Surrogate-model predictions (not first-principles results)

ML-r²SCAN run on BiPt6Zr (P4/mmm) finished: bulk modulus = 201 GPa